Estimated by a model fitted to DFT

| Compound | Symmetry | System | Method | Result |
|---|---|---|---|---|
| monoclinic hafnium(IV) oxide | P2_1/c, no. 14 | tungsten-arsenic pair (W_Hf–As_O) | surrogate HSE06 | Eb ((As_O–W_Hf)[−1] from As_O[−1] + W_Hf[0], positive = bound) 0.82 eV |
| alpha-quartz silicon(IV) oxide | P3_221, no. 154 | oxygen-phosphorus pair (O_i–P_O) | ML-HSE06 | Eb ((P_O–O_i)[−1] from P_O[0] + O_i[−1], positive = bound) 3.65 eV |